Estimates, from a fitted model

ML-estimated bandgap [electron volts]:
Hg3In0.2Bi1.8Cl8S2, 3.18
H33Li6Lu2Re3, 3.83
Bi2HoNa2O8Ta, 3.23
K3Ga3Si7S20, 3.72
P2TeO6, 4.73
Br2Cu6S5, 1.37
BaBi2Se4, 0.66
RuS1.71O0.25, 1.33
CdSe0.08S0.92O4, 5.53
Bi13I3S17, 1.13
As2B2K2MnO10, 3.68
BaTi3In2Co2O12, 2.04
Ge4P4Ru, 1.46
Bi0.83Sb1.17Te2S, 0.31
Cs2AgBiBr2.62I3.38, 2.07
Hg2P2Se5, 1.81
Sb2Te2.1Se0.9, 0.30
SnS5, 2.07
O3PSr, 6.70
Li0.7Zn1.3ZrTeO6, 4.04
Ba0.05Sr0.95LaAgTe3, 1.64
CuNd3O6Rb, 1.96
B3CsMg2O7, 6.96
AlP0.9Sb0.1, 2.02
Mn4As2Br3, 2.16
CsNbMoO6, 3.27
B0.9Ga0.1, 1.89
Pb0.88Ba0.12TiO3, 3.58
RbYbSnTe4, 0.74
Cu1.6Rb0.4GeSe3, 1.35
Si3Cr0.16Ru1.84, 0.55
Sr0.75Ca0.25MgCuP2O8, 2.99